Estimated by a model fitted to DFT

When Ti (0001)/Zr5Si3 (0001) is calculated with ML-r2SCAN+rVV10, the ideal work of separation is 4.08 J m-2.

We ran ML-r2SCAN+rVV10 on cubic ZnS (110)/Gd2O3 (110) and found that its ideal work of separation is 1.12 J m-2.

We ran ML-r2SCAN+rVV10 on TaNi3 (010)/Mo2N (101) and found that its ideal work of separation is 5.62 J m-2.

We ran ML-r2SCAN+rVV10 on Cu3Al (100)/PdCu3 (110) and found that its ideal work of separation is 3.22 J m-2.

We ran ML-r2SCAN+rVV10 on Fm-3m AcH2(111) on F-43m InAs(110) (remark: this method failed a lab check: work of separation) and found that its ideal work of separation is 1.17 J m-2.

When I4/mmm TiGa3(001) on I-4 Cu2ZnSnS4(001) is calculated with ML-r2SCAN+rVV10 (remark: this method failed a lab check: work of separation), the ideal work of separation is 2.07 J m-2.

When ScSi (111)/Hf2Ge (101) is calculated with ML-r2SCAN+rVV10, the ideal work of separation is 3.23 J m-2.

We ran ML-r2SCAN+rVV10 on RhSi (111)/InGaN2 (010) [wurtzite (10-10)] (remark: this method failed a lab check: work of separation) and found that its ideal work of separation is 3.03 J m-2.

When NiSb (0001)/ErAs (100) is calculated with ML-r2SCAN+rVV10, the ideal work of separation is 2.03 J m-2.

When WB2 (10-12)/TiC (100) is calculated with ML-r2SCAN+rVV10, the ideal work of separation is 2.53 J m-2.

We ran ML-r2SCAN+rVV10 on Mo3Ga (100)/RbSmS2 (0001) (remark: this method failed a lab check: work of separation) and found that its ideal work of separation is 0.41 J m-2.

We ran ML-r2SCAN+rVV10 on TaN-ended TaN (10−11) (tungsten carbide type) with a Co (0001) overlayer (remark: this method has passed no lab check, and failed one on pairs that react) and found that its ideal work of separation is 3.79 J m-2.

We ran ML-r2SCAN+rVV10 on Au (110)/LaLuO3 (100) (remark: this method failed a lab check: work of separation) and found that its ideal work of separation is 1.14 J m-2.

We ran ML-r2SCAN+rVV10 on Fe (111)/CaS (100) (remark: this method failed a lab check: work of separation) and found that its ideal work of separation is 0.83 J m-2.

When hexagonal NbN (10-12)/Ag2SiS3 (001) is calculated with ML-r2SCAN+rVV10 (remark: this method failed a lab check: work of separation), the ideal work of separation is 2.34 J m-2.

We ran ML-r2SCAN+rVV10 on P41212 TeO2(101) on Pnnm OsSb2(110) and found that its ideal work of separation is 0.5 J m-2.

When FeRh (100)/ScSe (100) is calculated with ML-r2SCAN+rVV10, the ideal work of separation is 1.82 J m-2.

We ran ML-r2SCAN+rVV10 on MnO (100)/Ba2OTe (001) and found that its ideal work of separation is 0.58 J m-2.

We ran ML-r2SCAN+rVV10 on Ni3Ge (100)/SrS (100) (remark: this method failed a lab check: work of separation) and found that its ideal work of separation is 1.45 J m-2.

We ran ML-r2SCAN+rVV10 on Pnma CaZrO3(100) on Pnma Sr2Sn(001) and found that its ideal work of separation is 1.15 J m-2.

When Y2BiO2 (103)/LiGa (110) is calculated with ML-r2SCAN+rVV10, the ideal work of separation is 1.01 J m-2.

We ran ML-r2SCAN+rVV10 on anti-CdI2-type Ta2C (01−12) with a Pt3Sn (111) overlayer (remark: this method has passed no lab check, and failed one on pairs that react) and found that its ideal work of separation is 3.95 J m-2.

We ran ML-r2SCAN+rVV10 on Nb2B3 (010)/CuSe2 (001) and found that its ideal work of separation is 3.34 J m-2.

We ran ML-r2SCAN+rVV10 on Cr2AlC (0001)/Li2CeP2 (0001) (remark: this method failed a lab check: work of separation) and found that its ideal work of separation is 2.34 J m-2.